According to ML-GGA-PBEsol, the (102) surface of ZnIn2SiN4 (I-42m) has an ionization energy of 5.16 eV. At the ML-r2SCAN+rVV10 level, the (0001) surface of AlZn2CrO5 (P-6) shows an ionization energy of 4.81 eV. According to ML-r2SCAN+rVV10, BiInMoO6 (10-12) (P-31c) has an ionization energy of 6.64 eV. According to ML-r2SCAN+U+rVV10, PbCdOCl2 (102) (P21/c) has an ionization energy of 6.73 eV. At the ML-r²SCAN level, MgO (0001) (P63/mmc) shows an ionization energy of 5.70 eV. According to ML-r²SCAN, the (001) surface of Sr5PbBr12 (C2/m) has an ionization energy of 7.30 eV. According to ML-r²SCAN, Co2Sn3S3 (11-20) (R-3) has an ionization energy of 4.84 eV. According to ML-r²SCAN, SrMg2As2 (10-11) (P-3m1) has an ionization energy of 3.93 eV. At the ML-r²SCAN level, AuVO3 (010) (Fmmm) shows an ionization energy of 6.11 eV. At the ML-r²SCAN level, RbHfTa2N5 (10-2) (P1) shows an ionization energy of 4.09 eV. According to ML-r²SCAN, the (010) surface of RbZn(HSeO3)2Br (P-1) has an ionization energy of 6.51 eV. According to ML-r²SCAN, C12H15ClO3 (10-3) (P21) has an ionization energy of 5.64 eV. According to ML-r2SCAN+rVV10, CdIn2S4 (0001) (R-3m) has an ionization energy of 5.63 eV. According to ML-r²SCAN, MgPtO3 (11-20) (R3c) has an ionization energy of 6.28 eV. At the ML-r²SCAN level, Ca3LaN3 (10-10) (P63/mmc) shows an ionization energy of 2.31 eV. According to ML-r²SCAN, ZrO2 (11-20) (R-3) has an ionization energy of 6.55 eV. According to ML-r²SCAN, MnAl4InSe6 (20-1) (C2/m) has an ionization energy of 4.94 eV. According to ML-r2SCAN+rVV10, Si (100) (Im-3) has an ionization energy of 4.98 eV. According to ML-GGA-PBEsol, the (010) face of Rb3Sb2V2O8(TeO4) (C2/c) has an ionization energy of 4.22 eV. According to ML-r²SCAN, Rb3Ir(O2)4 (101) (I-42m) has an ionization energy of 4.01 eV. At the ML-r2SCAN+rVV10 level, the (1-11) surface of Cs2PbO2 (P-1) shows an ionization energy of 2.98 eV. At the ML-r²SCAN level, Li7I8 (011) (C2/m) shows an ionization energy of 6.14 eV. According to ML-r²SCAN, the (110) surface of Ca2ScTaGe2O10 (P-1) has an ionization energy of 6.89 eV. According to ML-r²SCAN, GeTe5 (010) (P-1) has an ionization energy of 4.93 eV.